Rough figures, taken from calculations and perturbed at random.

In the approximate r2SCAN description of diffusion of the B(C)-V(C) complex in 3C-carborundum (1+ charge state), the highest transition-state energy among solute hops is about 3.9 eV.
The highest transition-state energy among solute hops that approximate r2SCAN assigns to diffusion of the Nb(Ir)-V(Ir) complex in Ir (iridium) is 2.38 eV.
The approximate HSE06 prediction for the highest transition-state energy among solute hops of diffusion of the C(O)-V(O) complex in MgO (magnesium monoxide) (neutral charge state, unpaired electrons: 2) (remark: If the spin changes on the way, to 0 unpaired electrons, the barrier in r2SCAN could be as low as 3.45 eV; If the spin changes on the way, to 0 unpaired electrons, the barrier in HSE06 could be as low as 3.22 eV) is 2.72 eV.
Entry for diffusion of the Sc(Zn)-V(Zn) complex in ZnO (zinc monoxide) (1- charge state): approximate HSE06 highest transition-state energy among solute hops = 0.69 eV.
Based on approximate r2SCAN, the highest transition-state energy among solute hops for diffusion of the Nb(Hf)-V(Hf) complex in polar orthorhombic hafnium(IV) oxide (3- charge state) (remark: The r2SCAN search in the smaller supercell gave a path whose top lies 0.3 eV above this path's highest saddle in that same cell) is estimated at 2.50 eV.
Within approximate r2SCAN, the highest transition-state energy among solute hops for N migration by the vacancy mechanism in HfO2 (P21/c, monoclinic, on O's site, paired with a vacancy of O, charge +1) comes to about 2.54 eV.
Going by approximate HSE06, the highest transition-state energy among solute hops for diffusion of the O(N)-V(N) complex in hexagonal boron nitride (2+ charge state) (remark: The guest and the vacancy have formal charges of one sign, so they may repel, and be kept together only by the definition; At the highest saddle the closed shell isn't the lowest electronic state) should be 6.15 eV.
The value we adopt for the approximate r2SCAN highest transition-state energy among solute hops of Zr migration by the vacancy mechanism in Cu (Fm-3m, fcc, on Cu's site, paired with a vacancy of Cu) is 0.7 eV.
The highest transition-state energy among solute hops obtained with approximate HSE06 for P migration by the vacancy mechanism in GaAs (F-43m, zinc-blende, on As's site, paired with a vacancy of As, charge -1) is 2.48 eV.
Using approximate r2SCAN, we find that the highest transition-state energy among solute hops for diffusion of the B(Si)-V(Si) complex in orthorhombic nickel monosilicide is about 0.16 eV.
If you need the highest transition-state energy among solute hops for Cu migration by the vacancy mechanism in TaC (Fm-3m, rock-salt, on Ta's site, paired with a vacancy of Ta), approximate r2SCAN gives about 0.2 eV.
Turning to Cu migration by the vacancy mechanism in ZnO (P63mc, wurtzite, on Zn's site, paired with a vacancy of Zn, charge -2, unpaired electrons: 1), the approximate HSE06 highest transition-state energy among solute hops amounts to about 1.36 eV.
The entry for Sc migration by the vacancy mechanism in MgO (Fm-3m, rock-salt, on Mg's site, paired with a vacancy of Mg, charge -1) records the approximate r2SCAN highest transition-state energy among solute hops as about 3.1 eV.
For reference, the approximate r2SCAN highest transition-state energy among solute hops for diffusion of the Zn(Al)-V(Al) complex in θ-aluminum(III) oxide (4- charge state) (remark: The guest and the vacancy have formal charges of one sign, so they may repel, and be kept together only by the definition) is about 1.6 eV.
The table lists the approximate r2SCAN highest transition-state energy among solute hops for In migration by the vacancy mechanism in HfO2 (P21/c, monoclinic, on Hf's site, paired with a vacancy of Hf, charge -5) (remark: The guest and the vacancy have formal charges of one sign, so they may repel, and be kept together only by the definition) as 1.5 eV.
For N migration by the vacancy mechanism in BeO (P63mc, wurtzite, on O's site, paired with a vacancy of O, charge -1) (remark: At the highest saddle the closed shell isn't the lowest electronic state), the highest transition-state energy among solute hops at the approximate r2SCAN level of theory is about 5.3 eV.
The table lists the approximate HSE06 highest transition-state energy among solute hops for diffusion of the Cl(O)-V(O) complex in wurtzite beryllium monoxide (3+ charge state) (remark: The guest and the vacancy have formal charges of one sign, so they may repel, and be kept together only by the definition) as 1.40 eV.
